Machine-learning estimates, not calculations

Task: estimate the estimated HSE06 result for Cr_int(+1) in silicon.
Answer: energy barrier for diffusion (excluding formation) 0.74 eV

Task: estimate the ML-HSE06 result for Sn on the Ge sublattice adjacent to the Si monovacancy in zinc-blende SiGe (an ordered alloy) (remark: shallow levels aren't counted).
Answer: +1/0 ionization level above the VBM 0.07 eV

Q: What does estimated HSE06 give for an As atom occupying a C site paired with a Co_i interstitial in C [Fd-3m]?
A: The fixed-charge binding energy for As_C(+1) + Co_i(0) → As_C–Co_i(+1) is 0.17 eV.

Task: estimate the surrogate HSE06 result for Sb on C's site next to Sn on Si's site in 4H-SiC [P63mc].
Answer: reaction energy gain for Sb_C(+2) + Sn_Si(0) → Sb_C–Sn_Si(+2) -0.3 eV

Task: estimate the surrogate HSE06 result for Sc on In's site next to Se on O's site in bixbyite In2O3 (remark: shallow levels aren't counted).
Answer: ε(+2/0) − E_V 1.47 eV

Task: estimate the ML-HSE06 result for In on Sc's site next to Mg on Sc's site in cubic Sc2O3 [Ia-3].
Answer: binding energy, neutral complex from neutral partners 0.07 eV

Q: What does ML-estimated HSE give for vanadium hopping between interstitial positions in AlAs [No. 216] (zinc-blende, charge state +1)?
A: The migration barrier is 1.25 eV.

Q: What does ML-r2SCAN give for diffusion of interstitial vanadium in monoclinic ZrO₂ [P2₁/c] (monoclinic, 4+ charge state)?
A: The migration barrier is 2.18 eV.